A fitted model's guesses for real and hypothetical materials (not calculations).

[ML-r²SCAN] P in Ru at 800 K: free energy of grain boundary segregation = -1.39 eV
[ML-r²SCAN] Pt(Mg) alloy at 550 K: free energy of grain boundary segregation = 0.02 eV
[ML-r²SCAN] Pd(Mo) alloy at 450 K: free energy of grain boundary segregation = -0.19 eV
[ML-r²SCAN] Ag(F) alloy at 900 K: free energy of grain boundary segregation = -0.58 eV
[ML-r²SCAN] Ag(Li) alloy at 750 K: free energy of grain boundary segregation = -0.09 eV
[ML-r²SCAN] Au(Pd) alloy at 600 K: free energy of grain boundary segregation = -0.06 eV
[ML-r²SCAN] Mg in Cu at 900 K: free energy of grain boundary segregation = -0.44 eV
[ML-r²SCAN] Cu(Rh) alloy at 400 K: free energy of grain boundary segregation = -0.14 eV
[ML-r²SCAN] Co(Zr) alloy at 900 K: free energy of grain boundary segregation = -0.97 eV
[ML-r²SCAN] Ca in Cu at 450 K: free energy of grain boundary segregation = -1.41 eV
[ML-r²SCAN] Al(Tl) alloy at 850 K: free energy of grain boundary segregation = -0.74 eV
[ML-r²SCAN] Ti(P) alloy at 450 K: free energy of grain boundary segregation = -0.69 eV
[ML-r²SCAN] Hg in Ni at 750 K: free energy of grain boundary segregation = -0.79 eV
[ML-r²SCAN] Rh(C) alloy at 450 K: free energy of grain boundary segregation = -0.78 eV
[ML-r²SCAN] Au with N in solid solution (550 K): free energy of grain boundary segregation = -0.34 eV
[ML-r²SCAN] Pd(Cl) alloy at 600 K: free energy of grain boundary segregation = -0.86 eV